Surrogate-model predictions

Crystal; Method; Remark; Work of separation W_sep [J/m²]
Fm-3m GeTe(110) on R-3c Ba3W2O9(01-12); ML-predicted r2SCAN+rVV10; -; 0.5
Fm-3m ScS(100) on Pbam Bi2Al4O9(010); ML-predicted r2SCAN+rVV10; this method failed a lab check: work of separation; 0.54
Fdd2 Y3Ge5(010) on P63/mmc Cr2AlC(0001); ML-predicted r2SCAN+rVV10; -; 3.33
ReB2(11−20)/Re(0001) interface; ML-predicted r2SCAN+rVV10; this method has passed no lab check, and failed one on pairs that react; 5.48
P21/m Nb2Se3(10-1) on P63mc GaN(10-10); ML-predicted r2SCAN+rVV10; this method failed a lab check: work of separation; 0.56
Pnna BiNbO4(010) on P63/mmc MoSe2(0001); ML-predicted r2SCAN+rVV10; -; 0.27
P4/mmm BaNb7O9(001) on P4/mmm PdHg(101); ML-predicted r2SCAN+rVV10; -; 1.06
P4/mmm PdHg(110) on Immm CsS(101); ML-predicted r2SCAN+rVV10; this method failed a lab check: work of separation; 0.45
P4/nmm ZrS(001) on Pnma Co2Si(100); ML-predicted r2SCAN+rVV10; -; 2.97
Fm-3m Ag(100) on Pnma Co2Si(001); ML-predicted r2SCAN+rVV10; -; 2.42
P63/mmc Pt2B(0001) on P-3m1 ZrSe2(0001); ML-predicted r2SCAN+rVV10; this method failed a lab check: work of separation; 0.94
Imma BaAg2(011) on P63/mmc Co(10-10); ML-predicted r2SCAN+rVV10; -; 1.97
Pnma NiSi(001) on Fm-3m HgPo(100); ML-predicted r2SCAN+rVV10; -; 1.66
Pm-3m MgAu(111) on Pm-3m Fe4N(111); ML-predicted r2SCAN+rVV10; -; 2.57
Pmmn RuB2(001) on Pnma LaFeO3(110); ML-predicted r2SCAN+rVV10; this method failed a lab check: work of separation; 2.01
P6/mmm ScB2(10-11) on Pm-3m TiIr3(110); ML-predicted r2SCAN+rVV10; -; 4.54